formula; space group; theory; Ead of H using RPBE [eV]
tetragonal CaCo2Ge2(213) slab; I4/mmm; ML-RPBE; -0.2